ML-HSE06+SOC predicts that CdTe/AlSb on InP(001) (remark: this method failed a lab check) has a hole barrier from the first layer into the second layer of -0.23 eV. ML-r2SCAN+rVV10 gives a-Te20.7Ta8.9Si2.2O68.2 (remark: a learned potential made the glass) an elastic modulus of 58 GPa. ML-r2SCAN predicts that amorphous Si94La6 oxynitride with 30% N (remark: a learned potential made the glass) has a formation energy of -2.31 eV atom⁻¹. ML-r2SCAN predicts that the (111) surface of Na4TeO5 [C2/c] has an E_vac − E_VBM of 4.58 eV. ML-r2SCAN+rVV10 gives orthorhombic KNbSe3 [Pnma] an E_form of -1.10 eV atom⁻¹. ML-r2SCAN predicts that amorphous SiO2/HfO2 with an oxide layer of 75% B and 25% Po (remark: a learned potential made the glass; this method failed a lab check; the HfO2 is largely crystalline) has a ΔVT of -0.756 V. ML-r2SCAN+rVV10 with HSE06 band edges predicts that Bi(0001) deposited on corundum-type In2O3(01−12) has an electron Schottky barrier of 0.05 eV. ML-RPBE gives the (102) surface plane of monoclinic Ag5Au3Si2 [P21/m] a RPBE Ead(OH) of -0.41 eV.